Tb₅Sn₃Ge₂Au₅ (space group #139) / ML-r²SCAN / reflectance at a wavelength of 550 nm 52.0 %
Ti₃Co₂Al₃ (space group #189) / ML-r²SCAN / reflectance at a wavelength of 550 nm 56.7 %
Al3SnN (space group Pm-3m) / ML-r2SCAN+rVV10 / reflectance at a wavelength of 550 nm 65.9 %
SrBa₂MgRu (space group #123) / ML-r²SCAN / reflectance at a wavelength of 550 nm 51.0 %
Y6Pt5Ag (space group Immm) / ML-r²SCAN / reflectance at a wavelength of 550 nm 44.9 %
LaPt₂Zn (space group #166) / ML-r²SCAN / reflectance at a wavelength of 550 nm 52.2 %
MoPt2P4 (space group Immm) / ML-r²SCAN / reflectance at a wavelength of 550 nm 47.3 %
Sr₃La₁₀Y₈Zn₂ (space group #3) / ML-r²SCAN / reflectance at a wavelength of 550 nm 61.7 %
LaPa₂VFeO₅ (space group #8) / ML-r²SCAN / reflectance at a wavelength of 550 nm 34.5 %
Sc₄TaGaPd₃Rh₃ (space group #164) / ML-r²SCAN / reflectance at a wavelength of 550 nm 40.8 %
NbAl₂Co₂Bi₂MoO₁₆ (space group #65) / ML-r²SCAN / reflectance at a wavelength of 550 nm 22.8 %
PdAgGe (space group P21/c) / ML-r²SCAN / reflectance at a wavelength of 550 nm 59.5 %
SrYRh₆B₄ (space group #47) / ML-r²SCAN / reflectance at a wavelength of 550 nm 49.1 %
LiTi₂CuNi₂S₆ (space group #74) / ML-r²SCAN / reflectance at a wavelength of 550 nm 38.5 %
La₂Al₁₀Cu₃Rh (space group #107) / ML-r²SCAN / reflectance at a wavelength of 550 nm 58.1 %
SrCaPdZn (space group #160) / ML-r2SCAN+rVV10 / reflectance at a wavelength of 550 nm 63.8 %
Sc₂RhPt (space group #123) / ML-r²SCAN / reflectance at a wavelength of 550 nm 45.4 %
Sn₆As₂Se₃S (space group #6) / ML-r²SCAN / reflectance at a wavelength of 550 nm 61.4 %
SrEuPt10 (space group Pmmm) / ML-r²SCAN / reflectance at a wavelength of 550 nm 63.7 %
InAu8Al2 (space group P63/mmc) / ML-r²SCAN / reflectance at a wavelength of 550 nm 71.9 %
Nb₄InSb₂ (space group #11) / ML-r²SCAN / reflectance at a wavelength of 550 nm 51.6 %
ZnScSb (space group #139) / ML-r2SCAN+rVV10 / reflectance at a wavelength of 550 nm 46.2 %
W₂NTe₂ (space group #76) / ML-r2SCAN+rVV10 / reflectance at a wavelength of 550 nm 39.9 %
CaLa₃Mg₂Ga₃Ge₃Te₆ (space group #156) / ML-r²SCAN / reflectance at a wavelength of 550 nm 36.6 %
Zr₆GeBi₃P₂ (space group #12) / ML-r²SCAN / reflectance at a wavelength of 550 nm 47.3 %
AgAu₂In (space group #123) / ML-r²SCAN / reflectance at a wavelength of 550 nm 76.9 %
YCu3Ni5Ag (space group Pm) / ML-r²SCAN / reflectance at a wavelength of 550 nm 58.6 %
LaTh₁₁Te₂Se₆ (space group #12) / ML-r²SCAN / reflectance at a wavelength of 550 nm 55.3 %
GaGe₂Bi (space group #122) / ML-r2SCAN+rVV10 / reflectance at a wavelength of 550 nm 42.0 %
V₁₂C₃N (space group #149) / ML-r²SCAN / reflectance at a wavelength of 550 nm 58.8 %
HoAs (space group Fm-3m) / ML-r²SCAN / reflectance at a wavelength of 550 nm 35.6 %
In₃KTe₂ (space group #164) / ML-r2SCAN+rVV10 / reflectance at a wavelength of 550 nm 49.5 %